These calculated values have been blurred a little, so none is exact

4H-SiC, Si–S defect pair (Si_C–S_C) by approximate HSE => (+1/0) level relative to the valence band maximum 2.25 eV
α-quartz GeO2 (P3121), H–vacancy defect pair (H_i–v_Ge) by approximate HSE (remark: v_Ge–H_i can rearrange into a lower defect; v_Ge can rearrange into a lower defect) => binding energy Eb (energy cost of separating the pair) for neutral defects 4.46 eV
CdTe, As–Ag defect pair (As_Te–Ag_Cd) by approximate HSE => binding energy Eb (energy cost of separating the pair) for Ag_Cd^-1 + As_Te^-1 -> (Ag_Cd–As_Te)^-2 -0.59 eV
HfZrO4 (Pc), La on Zr's site next to Y on Hf's site, an ordered alloy by approximate HSE (remark: the host may rearrange around La_Zr–Y_Hf(+1); the host may rearrange around La_Zr(+1)) => binding energy Eb (energy cost of separating the pair) for La_Zr^+1 + Y_Hf^0 -> (La_Zr–Y_Hf)^+1 1.04 eV